ML-DFT (r2SCAN) gives Pt₃Ag in contact with a-ZrO₂, with 4.5 O/nm² at the interface (remark: a learned potential made the glass; this method failed a lab check) a metal gate effective work function of 5.78 eV. ML-DFT (r2SCAN) predicts that crystalline HfIrN₂ in contact with a-ZrO₂, with 2 O/nm² at the interface (remark: a learned potential made the glass) has a W_sep (unrelaxed) of 4.05 J m-2. an ML model of a dielectric-dependent hybrid + spin-orbit coupling gives an Y₀.₅Bi₀.₅Al₀.₅Lu₀.₅O₃/BaTiO₃ heterostructure on a (001) BaSn₀.₅Ge₀.₅O₃ substrate (remark: this method failed a lab check) a valence-band offset (Y₀.₅Bi₀.₅Al₀.₅Lu₀.₅O₃ minus BaTiO₃) of 0.81 eV. ML-DFT (r2SCAN) predicts that Mg₂VZr (space group P4mm) has an ωp of 3.15 eV.